Properties predicted by machine learning (not calculations).

Compound & Symmetry & Theory & B [GPa] \\
\hline
yttrium nickel silicide Y$_2$Ni$_5$Si$_3$ & Ibam & ML-r²SCAN & 149 \\
As$_{12}$GaSi$_3$ & Pmmn & ML-r²SCAN & 37 \\
C$_{18}$H$_{32}$CuF$_2$O$_8$As$_2$ & P$\bar{1}$ & ML-r2SCAN+rVV10 & 14 \\
Ca3Pt7Au2 & R-3m & ML-r²SCAN & 149 \\
titanium manganese niobium nitride Ti$_3$MnNb$_5$N$_5$ & Cmcm & ML-r²SCAN & 241 \\
intermetallic Y$_3$Mg$_3$Al$_2$In & P$\bar{6}$2m & ML-r²SCAN & 58 \\
intermetallic ScAl$_2$Ni$_3$Ir$_2$ & I$\bar{4}$3m & ML-r²SCAN & 196 \\
C$_{10}$H$_{10}$CdCl$_4$P$_2$ & C2/c & ML-r2SCAN+rVV10 & 16 \\
TiWPd6 & P63/mmc & ML-r²SCAN & 218 \\
C$_5$H$_5$ICuN$_3$O$_2$ & P2$_1$/c & ML-r2SCAN+rVV10 & 14 \\
C$_{20}$H$_{31}$N$_8$O$_{11}$V$_3$Mg$_2$ & P1 & ML-r2SCAN+rVV10 & 19 \\
beryllium titanium nitride Be$_5$TiN$_4$ & Pmmn & ML-r²SCAN & 226 \\